Formula & Space group & Case & Method & Remark & Result \\
\hline
Sr$_6$InGeIr$_{16}$ & R3m & - & ML-r²SCAN & - & bulk modulus B$_0$ 172 GPa \\
YNiSb & F-43m & at 300 K & ML-r²SCAN & - & lattice thermal conductivity κ$_{pure}$ of isotopically pure material 9 W/mK \\
HfSiS(001) deposited on Mg$_2$NF(001) & - & - & ML-r2SCAN+rVV10 with HSE06 band edges & this method failed a lab check & Schottky barrier height for electrons 2.8 eV \\
Ba$_{2}$Ru$_{2}$Se$_{5}$U & C2/m & - & ML-r2SCAN+rVV10 & - & shear elastic modulus 28 GPa \\